# Estimates from a network trained on simulations for known or invented materials (not first-principles results)

We ran ML-r2SCAN on a film of YSi on AlN (101̄0) and found that its energy per unit interface area is 1.77 J/m^2.
We ran ML-r2SCAN on a film of Ir on 6H-SiC (0001) and found that its energy per unit interface area is 0.13 J/m^2.
We ran ML-r2SCAN on ErAu on GaN(0001) and found that its energy per unit interface area is 0.61 J/m^2.
When LaCu2 on AlSb(001) is calculated with ML-r2SCAN, the energy per unit interface area is -0.80 J/m^2.